Estimates, from a fitted model

For each compound: ML-estimated modulus of rigidity [GPa]; ML-estimated bulk modulus K [GPa]; ML-estimated highest Γ-point phonon frequency [cm^-1]
Ag2F6Zr 13.8 54 547
CdGaNb 71 126 258
Cl11KSb2 4.89 9.8 385
Cd0.07In0.93S0.09As0.91 25.7 58 277
GePtO4 109 248 821
As4CuEuFe4 44.2 78 298
Pd0.98Zn0.02SO4 14.1 23.0 1164
Ni2SnO4 74 189 693
Al3Fe3Ga5Rh 69 130 367
Pt2Sb2TiZn 46.2 124 244
BFeH5NO9V2 27.6 62 2585
Fe0.7Mg0.2Mn0.07Zn0.03O2H2 34.1 61 3098
GeBMo 149 214 583
Ca2Sm2Si5O15 55 118 1068
Ni4Pt 82 203 272
Bi2Dy2O7Sr 43.4 84 651
NiV 83 187 265
BaF3K 19.4 40.1 303
Zn2Ge2Sb3As 29.8 61 260
tricalcium diarsenide 24.8 44.5 243
ORu 81 251 523
Al2Nb 93 141 415
Al0.995Fe0.005KO2 38.4 82 842
MoC 238 351 591